Task: estimate the ML-r2SCAN result for the (0001) surface of rhombohedral SrNiCuZn in R3m, No. 160.
Answer: work function φ 2.36 eV

Task: estimate the ML-r2SCAN result for the (121) surface of Sc10RuSn5N in Cm.
Answer: work function φ 3.67 eV

Q: What does ML-r2SCAN give for the (102) surface of TiMo2Fe2Ru4Zn2V in I4/mmm?
A: The work function φ is 4.31 eV.

Task: estimate the ML-r2SCAN result for the (103) surface of tetragonal ScPd4Au3 in I4/mmm, No. 139.
Answer: work function φ 4.61 eV

Q: What does ML-PBEsol give for the (101) surface of tetragonal PdPt9Al2 in P4/mmm, No. 123?
A: The work function φ is 5.15 eV.

Q: What does ML-r2SCAN give for the (010) surface of Y7Ti10Si7B7 in P1?
A: The work function φ is 3.55 eV.

Q: What does ML-r2SCAN give for the (110) surface of orthorhombic ScSn3 in Cmcm, No. 63?
A: The work function φ is 4.23 eV.

Q: What does ML-r2SCAN give for the (10-10) surface of hexagonal Co2NAs in P63/mmc, No. 194?
A: The work function φ is 4.98 eV.

Task: estimate the ML-r2SCAN result for the (10-10) surface of hexagonal V2MoN in P63/mmc, No. 194.
Answer: work function φ 4.32 eV

Q: What does ML-LDA give for the (11-21) surface of trigonal WAlV in P3212, No. 153?
A: The work function φ is 4.74 eV.

Q: What does ML-r2SCAN give for the (011) surface of orthorhombic Sr2OsO3 in Immm, No. 71?
A: The work function φ is 1.98 eV.

Task: estimate the ML-r2SCAN result for the (110) surface of Y2Ir2O7 in Fd-3m.
Answer: work function φ 4.41 eV

Task: estimate the ML-r2SCAN result for the (20-1) surface of monoclinic La4Pr2Ir6O21 in C2/m, No. 12.
Answer: work function φ 4.65 eV

Task: estimate the ML-r2SCAN result for the (201) surface of Ni5Br in C2/m.
Answer: work function φ 4.51 eV

Task: estimate the ML-r2SCAN result for the (100) surface of monoclinic TlCr2Te4 in P2/c, No. 13.
Answer: work function φ 4.20 eV

Q: What does ML-r2SCAN give for the (110) surface of orthorhombic Sr2Pd5Si3 in Ibam, No. 72?
A: The work function φ is 3.42 eV.